Rough figures, taken from calculations and perturbed at random.

The approximate r2SCAN+rVV10 with HSE06 band edges functional places the valence band offset (PtSTe relative to Sb2Te2Se) for Sb2Te2Se on PtSTe (remark: this method failed a lab check: barrier for holes) at 0.2 eV.
We report the approximate r2SCAN+rVV10 with HSE06 band edges conduction band offset (PtSeS relative to BiOBr) for a bilayer with PtSeS on top of BiOBr as about -0.25 eV.
For the conduction band offset (GaAs0.6875Sb0.3125 relative to In0.625Al0.375As) for the InxAl1−xAs (x = 0.625)/GaAs1−xSbx (x = 0.3125) heterojunction, strained to In0.375Ga0.625As (001), the approximate HSE06+SOC value is about 0.29 eV.
Approximate r2SCAN meta-GGA | potassium diffusing interstitially in α-quartz GeO2 (No. 152, charge state +1) | Em along [0 0 1] | 0.0 eV
When the oxygen–hydrogen complex (O_i–H_i) in beta-Si3N4 is treated with approximate r2SCAN meta-GGA, the metastable (−2/−3) thermodynamic transition level above the valence band edge is 3.7 eV.
The short answer is that the approximate r2SCAN with HSE06 band edges ΦBn for MgCu2 on an AlGaN2 (000-1) substrate (remark: this method failed its lab check) is about 2.4 eV.
With exchange and correlation described by approximate HSE06+SOC, the dopant segregation energy referenced to the bulk for Se substituting for Ge in plane 4 (site 5, 1 Ge and 3 Si neighbors) at the a-Ti0.50(Si,Ge)0.50/Si0.5Ge0.5 interface, wide sample 3 is -1.31 eV.
With approximate r2SCAN meta-GGA, the unrelaxed W_sep for crystalline WAlC2 on top of a-ZrO2 (remark: a learned potential made the glass) is 2.07 J m-2.
We report the approximate r2SCAN with HSE06 band edges ΦBp for Yb3Si5 on CdZnTe2(001) (remark: this method failed a lab check: a barrier's change between two contacts on one III–V crystal; this method failed a lab check: a barrier's change between two nitrides or other such compounds on Si or Ge) as about 1.06 eV.
In approximate HSE06 hybrid DFT, the (0/−1) thermodynamic transition level above the valence band edge associated with the fluorine–vacancy complex (F_i–V_Si) in 4H-SiC (remark: v_Si–F_i can rearrange into a lower defect) is about 1.68 eV.
Method: approximate r2SCAN meta-GGA; property: free energy change per solute atom on segregation from the bulk to grain boundaries; structure: I solute in hcp Co at 700 K; value: about -0.38 eV.
Based on approximate r2SCAN meta-GGA, the lowest obtained energy ΔE_min at 4.71 Å defect spacing and charge +1, measured from the closest-pair configuration for N on O's site next to a vacancy of O in rutile SnO2 (P42/mnm) is estimated at 0.98 eV.
Checked the approximate HSE06 hybrid DFT complex binding energy for Fermi level at the host's own trapped hole's level (> 0 is attractive) for the hydrogen–yttrium complex (H_i–Y_Ge) in quartz-type GeO2 (remark: the host may rearrange around Y_Ge–H_i(+2); Y_Ge can rearrange into a lower defect; the host may rearrange around Y_Ge(+2); a lower state of Y_Ge(+2) may be missing) and got about 0.52 eV.
For the calcium–calcium complex (Ca_Al–Ca_Al) in corundum (Al2O3), we find the approximate HSE06 hybrid DFT (−1/−2) thermodynamic transition level above the valence band edge to be about 2.39 eV.
